Predictions of a model fitted to DFT for known or invented materials (not simulated directly).

Q: What does ML-r²SCAN give for a Sc5O4Cl2(101) slab (Cmcm)?
A: The WF is 2.77 eV.

Q: What does ML-r²SCAN give for a ScVB2(111) slab (Pmmm)?
A: The WF is 3.80 eV.

Q: What does ML-r²SCAN give for a Zr2Ge3(101) slab (Imma)?
A: The WF is 4.26 eV.

Q: What does ML-r²SCAN give for a Ta2VRu(102) slab (P4/mmm)?
A: The WF is 4.66 eV.

Q: What does ML-r²SCAN give for the (0001) surface of CaYHf2C4 (R-3m)?
A: The WF is 2.57 eV.

Task: estimate the ML-r²SCAN result for the (001) surface of Sc4Zr10N15 (P4/n).
Answer: WF 2.27 eV

Task: estimate the ML-r²SCAN result for the (123) surface of CaTi4Mn2N3 (Immm).
Answer: WF 3.48 eV

Q: What does ML-r²SCAN give for a V4WIr3(103) slab (I4/mmm)?
A: The WF is 4.28 eV.